Approximate values from a learned model

monoclinic TaRuSrKO6 (C2/c, no. 15) | ML-r²SCAN+rVV10 | bulk modulus B0 189 GPa
hexagonal V5P3N (P6_3/mcm, no. 193) | ML-PBEsol | enthalpy of formation -1.0 eV atom⁻¹
SrZrSiO5 (Cmce) | ML-r2SCAN | high-frequency relative permittivity 3.5
amorphous Si33Ga34Se33 | ML-r²SCAN+rVV10 (remark: a learned potential made the glass) | elastic modulus (E) 63 GPa
amorphous Te52Ag38Ga10 | ML-r2SCAN (remark: a learned potential made the glass) | ε(0) 23
β-AlGaO3/β-Al1.5In0.25Ga0.25O3 on β-AlGaO3(010) | an ML model of a dielectric-dependent hybrid + SOC (remark: this method failed a lab check) | CBO (β-Al1.5In0.25Ga0.25O3 − β-AlGaO3) -0.2 eV
stack of two BaHI monolayers | ML-r²SCAN+rVV10 (remark: this method failed a lab check) | work of separation W_sep 0.27 J m-2
junction between Si0.6875Ge0.1875Sn0.125 and Zn0.375Cd0.625S, coherently strained to (110)-oriented Ge | ML-HSE06 + SOC (remark: this method failed a lab check) | CBO (Zn0.375Cd0.625S − Si0.6875Ge0.1875Sn0.125) -0.2 eV
monoclinic Ag2RbPSeS3 (Cm, no. 8) | an ML model of an optimally tuned hybrid with spin-orbit coupling | estimated band gap 2.6 eV
ThTePt2 (P-3m1) | ML-r²SCAN, from the Fermi surface | mean plasma energy ħω_p 3.5 eV
tetragonal NiRh3Ca2Si4 (P-4m2, no. 115) | ML-HSE06 | estimated band gap 0.0 eV
amorphous ZrO2/Nb2O5-doped HfO2 (12.3 mol% ZrO2 and 2.6 mol% Nb2O5) | ML-r2SCAN (remark: a learned potential made the glass) | ε(0) 20
solid solution of iron in molybdenum at a temperature of 900 K | ML-r2SCAN | segregation free energy at grain boundaries (ΔF_seg) -0.6 eV
Ti3Ir/6H-SiC(000-1) | ML-r²SCAN with HSE06 band edges (remark: this method failed a lab check) | electron injection barrier 0.8 eV
K6Si2OS6 (P21/c) | ML-HSE06 | estimated band gap 4.4 eV
monoclinic Al7Rh4La3 (C2/m, no. 12) | ML-PBEsol | resistivity ρ at 300 K 67 μΩ cm
monoclinic NiY2SiO6 (C2/m, no. 12) | ML-HSE06 | estimated band gap 4.9 eV
MoSSe monolayer (S side down) contacted by Cu3Au(111) | ML-r²SCAN+rVV10 | energy per unit area to separate the interface into unrelaxed slabs 0.8 J m-2
triclinic Zr3Nd4O12 (P1, no. 1), Nd-on-Zr antisite (Nd_Zr), in the growth limit that most favours this defect | ML-r²SCAN with HSE06 band edges (remark: further charges may be stable) | energy of defect formation with the Fermi level at the gap centre -0.3 eV
V3Ba/amorphous ZrO2 | ML-r2SCAN (remark: a learned potential made the glass; this method failed a lab check) | EWF 3.6 eV
(10-3) monoclinic ThGeSe3 surface (P2_1/m, no. 11) | ML-r²SCAN+D4 | surface energy σ 0.3 J m-2
tetragonal Ag4CuMg5 (P4/mmm, no. 123) | ML-r2SCAN | enthalpy of formation -0.2 eV atom⁻¹
triclinic MoGaTe2 (P1, no. 1) | ML-r2SCAN | unscreened plasma frequency 1.1 eV
amorphous Hf34Sc26Zr23Al17 oxide | ML-r²SCAN+rVV10 (remark: a learned potential made the glass) | mass density (ρ) 6.3 g/cc